formula; symmetry; method; unscreened Drude plasma frequency ħω_p [eV]
FePd3Pt5Ti3; P2/m, no. 10; ML-r²SCAN; 3.32
Ti6Be2C7; R-3m; ML-r²SCAN; 3.50
AuCaEuPt; Amm2, no. 38; ML-r²SCAN; 3.40
InPdRuZn; C2/m, no. 12; ML-r²SCAN; 4.45
BiMnPd14; P4/mmm, no. 123; ML-r²SCAN; 3.79
Ba2N4ReSr; P21/m, no. 11; ML-r²SCAN; 1.25
InIr2Ni; I4/mmm, no. 139; ML-r²SCAN; 4.75
Hf2Au2Ti15; R-3m; ML-r²SCAN; 1.80